Surrogate-model predictions

PbO(001) (litharge type)–Ti(0001) interface | ML-estimated r2SCAN+rVV10 (remark: this method failed a lab check: a work of adhesion's change between two substrates) | separation work: 0.89 J/m^2
MoP(10-11) on a Nb2C(201) substrate | ML-estimated r2SCAN+rVV10 | ideal work of separation (W_sep): 3.89 J/m^2
Pnma GdGaO3(110) on R-3m Sr3P2O8(0001) | ML-estimated r2SCAN+rVV10 | ideal work of separation (W_sep): 1.58 J/m^2
P-6m2 MoP(0001) on I-42d CuInSe2(101) | ML-estimated r2SCAN+rVV10 (remark: this method failed a lab check: work of separation) | ideal work of separation (W_sep): 3.2 J/m^2
BiO2(100) on a c-BN(110) substrate | ML-estimated r2SCAN+rVV10 | ideal work of separation (W_sep): 0.33 J/m^2
Nd(0001) on a HoRh(111) substrate | ML-estimated r2SCAN+rVV10 | ideal work of separation (W_sep): 2.88 J/m^2
Fd-3m Ti2C(100) on P-6m2 TaN(10-10) | ML-estimated r2SCAN+rVV10 | ideal work of separation (W_sep): 2.5 J/m^2
Ta2GaC(0001) on a Cu3Sn(001) substrate | ML-estimated r2SCAN+rVV10 | ideal work of separation (W_sep): 3.67 J/m^2
SrHg(100) on a PaIr3(100) substrate | ML-estimated r2SCAN+rVV10 | ideal work of separation (W_sep): 3.21 J/m^2
RuO2(100) on a CoAl(110) substrate | ML-estimated r2SCAN+rVV10 | ideal work of separation (W_sep): 3.26 J/m^2
Pm-3m ScRh3(111) on Fm-3m Pd(100) | ML-estimated r2SCAN+rVV10 | ideal work of separation (W_sep): 3.93 J/m^2
P-6m2 MoC(10-11) on P-3m1 Ge2Sb2Te5(0001) | ML-estimated r2SCAN+rVV10 (remark: this method failed a lab check: work of separation) | ideal work of separation (W_sep): 1.61 J/m^2
Pm-3m TbMg(100) on P63mc Ru7B3(0001) | ML-estimated r2SCAN+rVV10 | ideal work of separation (W_sep): 4.36 J/m^2
I4/mmm Ca4Bi2O(001) on Pnma ThS2(011) | ML-estimated r2SCAN+rVV10 | ideal work of separation (W_sep): 0.67 J/m^2
BaSO4(100) (baryte type)–CuPd(110) interface | ML-estimated r2SCAN+rVV10 (remark: this method failed a lab check: a work of adhesion's change between two substrates) | separation work: 0.64 J/m^2
WB(001) on a WSi2(101) substrate | ML-estimated r2SCAN+rVV10 | ideal work of separation (W_sep): 3.43 J/m^2
rhombohedral Ga2O3(0001) on a Ba3V2O8(0001) substrate | ML-estimated r2SCAN+rVV10 | ideal work of separation (W_sep): 1.37 J/m^2
SrSnO3(010) on a CrN(100) substrate | ML-estimated r2SCAN+rVV10 | ideal work of separation (W_sep): 3.2 J/m^2
HfW2(111) on a NaRhO2(0001) substrate | ML-estimated r2SCAN+rVV10 (remark: this method failed a lab check: work of separation) | ideal work of separation (W_sep): 1.83 J/m^2
TaN-terminated TaN(11−21) (ε-TaN structure)–Ir(111) interface | ML-estimated r2SCAN+rVV10 (remark: this method has passed no lab check, and failed one on pairs that react) | separation work: 3.79 J/m^2
ZnO(10-10) on a Ba2OTe(001) substrate | ML-estimated r2SCAN+rVV10 | ideal work of separation (W_sep): 1.15 J/m^2
AlB2(0001) on a CuAl2(101) substrate | ML-estimated r2SCAN+rVV10 | ideal work of separation (W_sep): 2.39 J/m^2
Ir2Si(001) on a SnO2(100) substrate | ML-estimated r2SCAN+rVV10 (remark: this method failed a lab check: work of separation) | ideal work of separation (W_sep): 1.84 J/m^2
P4/mbm Nb3Si2(110) on Im-3m Nb(110) | ML-estimated r2SCAN+rVV10 | ideal work of separation (W_sep): 4.33 J/m^2